This document contains no calculations or measurements, only machine-learned estimates of what each named method would give. Some random noise has been added.

Modelling Al(001) in contact with Al-ended aluminium diboride-type AlB2(0001) across an interface containing F at 4.3 atoms per nm² (remark: not checked against measurements) with ML-estimated r2SCAN, one finds that the relaxed separation energy per unit area is 0.79 J/m².
ML-estimated r2SCAN | an interface holding S at 0.81 monolayer coverage between Ir(111) and BaO-ended cubic perovskite-type BaSnO3(001) (remark: not checked against measurements) | impurity-modified work of separation | 0.2 J/m2
For the interface between Nb(110) and B-ended CuAl2-type Ta2B(001) containing 13.5 atoms of Mg per square nanometre (remark: not checked against measurements), the relaxed work of separation at the ML-estimated r2SCAN level of theory is about 2.6 J/m2.
Q: What is the ML-estimated r2SCAN work of separation (relaxed, with the impurity staying on whichever surface gives the lower energy) for the Cu(111)/Zr-ended aluminium diboride-type ZrB2(0001) interface with 0.33 ML of Ti (remark: not checked against measurements)? A: 3.5 J/m2.
The ML-estimated r2SCAN relaxed interfacial work of separation for the Nb(110)/MgTiO3(10-14) (ilmenite structure) interface with 1.1e15 S atoms per square centimetre (remark: not checked against measurements) is 0.52 J/m2.
As for the Ru(0001)/B-type pentoxide-type Nb2O5(111) interface after the addition of 9.9 S atoms per square nanometre (remark: this method failed a lab check: a work of adhesion's change between two substrates), the relaxed work of separation with ML-estimated r2SCAN+rVV10 comes out at 0.4 J/m².
Using ML-estimated r2SCAN, we find that the work of adhesion (energy per area to part the interface into relaxed surfaces, leaving the impurity where the energy is lower) for Ir(111) on O-ended delafossite-type PtCoO2(0001) with Cl at a coverage of 0.57 ML where the two meet (remark: not checked against measurements) is 0.08 J/m².
Question: For RuAl(110) on Hf-ended SrHfO3(101) (orthorhombic perovskite structure) with Si at a dose of 5.3e14 cm^-2 trapped beneath the film (remark: not checked against measurements), what is the interfacial work of separation (both surfaces relaxed, impurity retained by the one that binds it more strongly) in ML-estimated r2SCAN? Answer: 1.6 J/m².
In the ML-estimated r2SCAN+rVV10 description of CuAu(101) on calcium hexaboride-type YB6(111) with 1/3 ML of C trapped beneath the film (remark: this method has passed no lab check, and failed one on pairs that react), the impurity-modified work of separation is 2.03 J/m².
For the interface between Sc(0001) and MgAl2O4(001) (spinel structure) containing F at an areal density of 6.1 nm^-2 (remark: not checked against measurements), the ML-estimated r2SCAN work of adhesion (energy per area to part the interface into relaxed surfaces, leaving the impurity where the energy is lower) is about 0.15 J/m2.
System: the Bi(0001)-on-Ta-ended Ta2AlC(0001) (211 MAX structure) interface carrying Cr at a coverage of 1.71 ML (remark: not checked against measurements); functional: ML-estimated r2SCAN; impurity-modified work of separation: 2.4 J/m².
Checked the ML-estimated r2SCAN work of separation (relaxed, with the impurity staying on whichever surface gives the lower energy) for Tl(0001) bonded to NbB(111) (CrB structure) with H impurities at 1.1e15 cm⁻² in between (remark: not checked against measurements) and got 0.79 J/m².
The relaxed work of separation for the Cu(111)/AlF3(01-12) (rhombohedral trifluoride structure) stack with 6.9 S atoms per square nanometre between the layers (remark: this method failed a lab check: a work of adhesion's change between two substrates), according to ML-estimated r2SCAN+rVV10, is 0.1 J/m2.
